Estimates from a network trained on simulations for real and hypothetical materials.

Compound	Symmetry	System	Functional	Remark	Ionization potential (IP) [eV]
monoclinic BaMnP₂O₇	No. 14	(100) facet, from the bulk band edges	ML-r²SCAN+U	-	4.61
triclinic TiNbRhO₆	No. 2	(101) facet, from the bulk band edges	ML-r2SCAN	-	6.27
orthorhombic RaLaAgS₃	No. 63	(011) facet, from the bulk band edges	ML-r²SCAN+rVV10	-	5.65
rhombohedral Cs₆OCl₄	No. 167	(101̄1) facet, from the bulk band edges	ML-r2SCAN	-	2.88
SrCaGaF7	P2/c	(010) surface, from the bulk band edges	ML-r2SCAN	-	9.23
Li2Cd3MoPt9O21	C2/c	(010) surface, from the bulk band edges	ML-r²SCAN+U	-	5.00
orthorhombic AuSbS	No. 29	(100) facet, from the bulk band edges	ML-HSE06	-	5.26
monoclinic Na₂PrAsSe₂S₂	No. 4	(111̄) facet, from the bulk band edges	ML-HSE06	4f levels left out	5.27